Estimated by a model fitted to DFT

compound	space group	system	method	migration barrier [eV]
HfO2	P21/c	Cu migration by the vacancy mechanism, monoclinic, on Hf's site, paired with a vacancy of Hf, charge -6	estimated DFT-r2SCAN	2.58
tetragonal zirconium(IV) oxide	P4₂/nmc	Auᵢ migration, q=+3	surrogate DFT-r2SCAN	2.24
Si	Fd-3m	Ga migration by the interstitial mechanism, diamond-cubic, charge -1	surrogate DFT-r2SCAN	0.89
3C-carborundum	F4̄3m	Luᵢ migration, q=+1	surrogate DFT-r2SCAN	1.94
MoS2	P63/mmc	vanadium migration by the interstitial mechanism, bulk 2H, charge +1	ML-estimated DFT-HSE06	1.06
bulk 2H-tungsten(IV) sulfide	P6₃/mmc	Luᵢ migration, q=+3	ML-DFT-r2SCAN	1.44
zinc blende ZnSe	F4̄3m	Wᵢ migration, q=+3	estimated DFT-HSE06	1.33
wurtzite aluminium nitride	P6₃mc	interstitial vanadium diffusion, q=0	ML-estimated DFT-r2SCAN	1.91